Wherever a method is named below, the value is a machine-learned estimate of what it would give, not a calculation or measurement. Some random noise has been added.

[ML-HSE06] The binding energy (separated minus paired, all defects neutral) for the Pt_Si substitutional defect and vanadium occupying one Si site in adjacent positions in the 3C-SiC lattice is 2.22 eV.
If ML-HSE06 is used for one Sc atom in an interstitial position as a nearest neighbour of W at an interstitial site in wurtzite GaN, the resulting neutral-state binding energy is 1.8 eV.
The entry for the Cl interstitial adjacent to the Hf_Zr substitutional defect in monoclinic ZrO2 records the ML-HSE06 association energy (energy released on pairing, with all species neutral) as about 1.0 eV.
For the nearest-neighbour configuration of vanadium at a site normally held by Hf and interstitial Zr in monoclinic HfO2, ML-HSE06 gives the binding energy (drop in energy from two distant neutral defects to one neutral pair) as 3.4 eV.
For the nearest-neighbour pair of a single Co atom replacing Hf and Se on the O sublattice in monoclinic HfO2, we find the ML-HSE06 complex binding energy (sum of the two neutral formation energies minus that of the neutral pair) to be about 1.8 eV.
The predicted pair dissociation energy (energy needed to split the neutral pair into isolated neutral defects) for the Zn interstitial as a nearest neighbour of Hf occupying one Zn site in wurtzite ZnO, using ML-HSE06, is -0.6 eV.
Based on ML-HSE06, the pair binding strength (energy by which the neutral pair lies below its separate neutral constituents) for a single H atom replacing F in the first coordination shell of As on the F sublattice in fluorite CaF2 is estimated at 1.53 eV.
Checked the ML-HSE06 pair binding energy for the Ba-on-Mg substitution and N occupying one O site side by side in MgO (Fm-3m) (remark: all defects neutral) and got about 0.07 eV.
In the ML-HSE06 description of one Be atom in place of a host In atom with the H interstitial as its nearest neighbour in InGaAs2, the pair binding energy (energy of the isolated neutral defects minus that of the neutral pair) is about 1.3 eV.
[ML-HSE06] The pair binding energy (energy of the isolated neutral defects minus that of the neutral pair) for the nearest-neighbour pair of a single S atom replacing Se and an extra Cu atom on the monolayer in monolayer WSe2 is 0.68 eV.
Evaluating the pairwise binding energy for the Zn interstitial and Br substituting for O side by side in β-Ga2O3 (remark: all defects neutral) with ML-HSE06 gives -1.1 eV.
Method: ML-HSE06; property: defect-pair binding energy; structure: AlAs containing an interstitial H atom and S on the As sublattice as nearest neighbours (remark: all defects neutral); value: 1.3 eV.
For the pairing energy (isolated neutral defects minus neutral pair, positive if bound) of one Cl atom in place of a host S atom adjacent to substitutional Br on the S site in monolayer WS2, ML-HSE06 yields about 0.99 eV.
The association energy (energy released on pairing, with all species neutral) obtained with ML-HSE06 for P at a site normally held by O paired with an interstitial W atom at nearest-neighbour distance in Si2N2O is 4.8 eV.
The binding energy (cost of moving the two defects far apart, all species neutral) for substitutional F on the As site immediately neighbouring Si occupying one As site in AlAs (F-43m), according to ML-HSE06, is 1.8 eV.
